Estimates, from a fitted model

compound | ML-estimated Debye temperature [K]
Ba5 In4 Sb5: 168
B1 Ni4 Pr1: 396
Hf1 In1 Ta1: 236
La2 Sn1 Tb2: 182
Ga1 Na1 Sn1 (P4/nmm, tetragonal): 214
Mg4 P6 Pd7: 273
C2 F4 Sr1: 284
Cu1 Ga1 Si2: 414
Cd1 Lu1 Ni4: 314
Ce1 Ge3 W1 (P6₃/mmc, hexagonal): 248
NaNi3W4O12: 427
Sr₀.₀₂La₀.₉₈Cu₂Si₂: 414
Os1 Si2 (Pmmn, orthorhombic): 501
Al3Sc0.7Y0.3 (Pm-3m): 546
CuGe2Au: 233
Nd₅Mn₁.₈Al₀.₂B₆ (R3̄m, rhombohedral): 350
S4 Ta3: 289
Sn1 Ta1 Ti1 V1 Zr1: 267
Bi2 O1: 154
Sn5 Sr1: 179
NdTaAl4Si2: 402
In5 Ir2 O12: 399
Ni16 Si7 V6: 428
CdSiBAs2Sb: 304